These calculated values have been blurred a little, so none is exact

formula  system  method  remark  result
monoclinic HfO2  nearest-neighbour configuration of substitutional W on the Hf site and the S-on-O substitution  approximate HSE06  a level of S_O–W_Hf may be missing  binding energy (positive if they attract) (between neutral defects) 0.81 eV
4H-SiC  first-neighbour pair formed by the Si-on-C substitution and a single Si atom replacing C  approximate HSE06  -  transition level above valence band (+2/+1) 0.15 eV